Machine-learning estimates, not calculations

## P6_3/mmc Nd(0001)/P-3m1 BaMg2P2(0001) interface
surrogate r2SCAN+rVV10 results
remark: this method failed a lab check: work of separation
work of separation W_sep: 1.37 J/m2

## P4/mmm CuAu(101)/Cmcm SnSe(111) interface
surrogate r2SCAN+rVV10 results
remark: this method failed a lab check: work of separation
work of separation W_sep: 1.17 J/m2

## Fm-3m ThN(100) on R-3c InF3(10-14)
surrogate r2SCAN+rVV10 results
remark: this method failed a lab check: work of separation
work of separation W_sep: 4.02 J/m2

## P4/mbm YB4(100) on Pnma IrGe(011)
surrogate r2SCAN+rVV10 results
work of separation W_sep: 2.52 J/m2

## Al(001) on V-ended V3Si(111) (A15 structure)
surrogate r2SCAN+rVV10 results
remark: this method has passed no lab check, and failed one on pairs that react
work of separation W_sep: 3.59 J/m2

## Pbam Pb3O4(100)/Fm-3m Ar(100) interface
surrogate r2SCAN+rVV10 results
work of separation W_sep: 0.14 J/m2

## Fm-3m Pt(110)/Pm-3m FeNi3(110) interface
surrogate r2SCAN+rVV10 results
work of separation W_sep: 4.68 J/m2

## Im-3m W(110) on Pm-3m LaPb3(100)
surrogate r2SCAN+rVV10 results
work of separation W_sep: 2.53 J/m2

## F-43m BP(100) on P42/mnm ZnF2(100)
surrogate r2SCAN+rVV10 results
work of separation W_sep: 1.02 J/m2

## Fm-3m Pb(100)/Fm-3m Li3Sb(100) interface
surrogate r2SCAN+rVV10 results
remark: this method failed a lab check: work of separation
work of separation W_sep: 0.68 J/m2

## P6/mmm SrAg5(10-10)/R-3c TeO3(11-20) interface
surrogate r2SCAN+rVV10 results
remark: this method failed a lab check: work of separation
work of separation W_sep: 3.97 J/m2

## Pnma Pd3B(010) on P63mc AlN(11-20)
surrogate r2SCAN+rVV10 results
remark: this method failed a lab check: work of separation
work of separation W_sep: 2.22 J/m2

## Fddd TiSi2(010) on P-3m1 SnS2(0001)
surrogate r2SCAN+rVV10 results
remark: this method failed a lab check: work of separation
work of separation W_sep: 1.67 J/m2

## Fddd TiSi2(001) on P4/nmm LaOF(001)
surrogate r2SCAN+rVV10 results
remark: this method failed a lab check: work of separation
work of separation W_sep: 1.49 J/m2

## Pm-3m YAg(111) on Fm-3m NbC(100)
surrogate r2SCAN+rVV10 results
work of separation W_sep: 2.08 J/m2

## Pbcn FeAl3Si2(001)/Pm-3m SmRh(111) interface
surrogate r2SCAN+rVV10 results
work of separation W_sep: 3.8 J/m2

## P6/mmm HfB2(10-11) on Pm-3m HfRu(110)
surrogate r2SCAN+rVV10 results
work of separation W_sep: 4.83 J/m2

## P63/mmc Be(0001) on I4/mcm Ta5Si3(101)
surrogate r2SCAN+rVV10 results
work of separation W_sep: 3.39 J/m2

## Fm-3m Cu(100)/I4_1/amd Sn(100) interface
surrogate r2SCAN+rVV10 results
work of separation W_sep: 2.07 J/m2

## Fm-3m Co2FeAl(110)/Pm-3m Ti3AlN(110) interface
surrogate r2SCAN+rVV10 results
work of separation W_sep: 4.59 J/m2

## Pm-3m TaIr3(110)/Im-3m Mo(111) interface
surrogate r2SCAN+rVV10 results
work of separation W_sep: 5.96 J/m2

## P21/c Pd7Se2(001) on R3m MoS2(0001)
surrogate r2SCAN+rVV10 results
remark: this method failed a lab check: work of separation
work of separation W_sep: 0.7 J/m2

## I4/mmm NbPd3(101) on Fd-3m ZrW2(111)
surrogate r2SCAN+rVV10 results
work of separation W_sep: 5.46 J/m2

## P-6m2 WC(10-10)/F-43m InSb(100) interface
surrogate r2SCAN+rVV10 results
remark: this method failed a lab check: work of separation
work of separation W_sep: 1.95 J/m2